Estimated by a model fitted to DFT

{"formula": "wurtzite AlN", "case": "diffusing C interstitials in charge state 0", "xc": "ML-r2SCAN", "long-range migration barrier [eV]": 1.64}
{"formula": "BAs", "sg": "F-43m", "case": "B-site Re with an adjacent B vacancy carrying total charge -1, zinc-blende", "xc": "estimated HSE06", "migration barrier [eV]": 3.76}
{"formula": "Cu2O", "sg": "Pn-3m", "case": "interstitial Hf diffusion, cuprite, charge +4", "xc": "ML-estimated r2SCAN", "migration enthalpy [eV]": 1.07}
{"formula": "ZnSe", "sg": "F-43m", "case": "interstitial Ti atoms with charge 0, zinc-blende", "xc": "surrogate r2SCAN", "activation energy for migration [eV]": 1.13}
{"formula": "AlAs", "case": "He on interstitial sites in the 0 charge state, zinc-blende", "xc": "surrogate HSE06", "migration energy [eV]": 0.82}
{"formula": "Si2N2O", "sg": "Cmc21", "case": "Cu migration by the interstitial mechanism, orthorhombic, charge +2", "xc": "surrogate r2SCAN", "rate-limiting migration barrier [eV]": 0.43}
{"formula": "ZrO2", "sg": "P21/c", "case": "vacancy-mediated Re diffusion, monoclinic, on Zr's site, paired with a vacancy of Zr, charge -1", "xc": "ML-estimated r2SCAN", "diffusion barrier [eV]": 3.32}
{"formula": "GeO2", "case": "interstitial Co atoms in charge state 0, α-quartz", "xc": "estimated r2SCAN", "rate-limiting migration barrier [eV]": 0.24}
{"formula": "litharge-type SnO", "case": "0 state of Pd_i", "xc": "ML-estimated HSE06", "energy barrier for diffusion (excluding formation) [eV]": 0.62}
{"formula": "Si", "case": "Bi_Si-V_Si pair in the 0 charge state, diamond-cubic", "xc": "estimated r2SCAN", "migration barrier [eV]": 1.97}
{"formula": "TaC", "case": "F on the Ta site paired with a Ta vacancy, rock-salt", "xc": "surrogate r2SCAN", "migration barrier [eV]": 4.76}
{"formula": "cubic BN", "case": "Be interstitial, q = 0", "xc": "estimated HSE06", "rate-limiting migration barrier [eV]": 1.53}
{"formula": "SnO2", "sg": "P42/mnm", "case": "interstitially diffusing Fe with charge +2, rutile", "xc": "ML-r2SCAN", "activation energy for migration [eV]": 0.42}
{"formula": "SiC", "case": "Cr substituting Si and migrating via a Si vacancy in the +2 charge state, 4H", "xc": "ML-estimated r2SCAN", "migration enthalpy [eV]": 5.42}
{"formula": "SiGe", "case": "interstitial Be atoms in charge state 0, ordered zinc-blende", "xc": "ML-HSE06", "migration barrier [eV]": 0.72}
{"formula": "Al2O3", "sg": "C2/m", "case": "Te migration by the interstitial mechanism, θ-phase, charge 0", "xc": "estimated r2SCAN", "migration barrier [eV]": 0.34}
{"formula": "hexagonal La2O3", "case": "Te atom at an interstitial site carrying total charge 0", "xc": "ML-HSE06", "migration barrier [eV]": 0.72}
{"formula": "BeO", "sg": "P63mc", "case": "Cl on the O site paired with a O vacancy carrying total charge +3, wurtzite", "xc": "surrogate HSE06", "diffusion barrier [eV]": 3.57}
{"formula": "GaAs", "sg": "F-43m", "case": "O migration by the interstitial mechanism, zinc-blende, charge -2", "xc": "surrogate r2SCAN", "migration energy [eV]": 1.76}
{"formula": "GaSb", "sg": "F-43m", "case": "F migration by the interstitial mechanism, zinc-blende, charge -1", "xc": "surrogate r2SCAN", "long-range migration barrier [eV]": 0.9}
{"formula": "fluorite CaF2", "case": "+1 state of Sb in interstitial configuration", "xc": "ML-r2SCAN", "rate-limiting migration barrier [eV]": 1.03}
{"formula": "NiSi", "case": "vacancy-mediated Ga_Si (V_Si partner), orthorhombic", "xc": "ML-r2SCAN", "migration barrier [eV]": 1.69}
{"formula": "LiTaO3", "sg": "R3c", "case": "Ga interstitial in the +3 charge state, rhombohedral", "xc": "ML-predicted r2SCAN", "migration enthalpy [eV]": 1.89}
{"formula": "GaN", "sg": "P63mc", "case": "substitutional P on the N sublattice diffusing with a N vacancy with charge +3, wurtzite", "xc": "ML-predicted r2SCAN", "rate-limiting migration barrier [eV]": 3.1}
{"formula": "SrTiO3", "sg": "I4/mcm", "case": "nitrogen migration by the vacancy mechanism, tetragonal, on O's site, paired with a vacancy of O, charge -1", "xc": "ML-predicted HSE06", "rate-limiting migration barrier [eV]": 2.42}
{"formula": "HfO2", "sg": "P21/c", "case": "iron migration by the interstitial mechanism, monoclinic, charge +1", "xc": "estimated r2SCAN", "diffusion barrier [eV]": 2.83}
{"formula": "C", "case": "interstitial Si with charge +2, diamond-cubic", "xc": "estimated r2SCAN", "migration barrier [eV]": 2.67}
{"formula": "WSe2", "sg": "P63/mmc", "case": "In interstitial in charge state +1, bulk 2H", "xc": "estimated r2SCAN", "migration energy [eV]": 1.52}
{"formula": "MgO", "case": "mobile interstitial Mn with charge +1, rock-salt", "xc": "estimated HSE06", "rate-limiting migration barrier [eV]": 0.38}
{"formula": "CdTe", "sg": "F-43m", "case": "interstitial S diffusion, zinc-blende, charge +1", "xc": "ML-r2SCAN", "long-range migration barrier [eV]": 0.56}
{"formula": "orthorhombic YF3", "case": "mobile interstitial Sn in charge state +2", "xc": "ML-predicted HSE06", "kinetic barrier to long-range diffusion [eV]": 1.4}
{"formula": "rhombohedral YOF", "case": "Au on interstitial sites with charge +1", "xc": "ML-predicted r2SCAN", "hopping barrier for long-range diffusion [eV]": 1.39}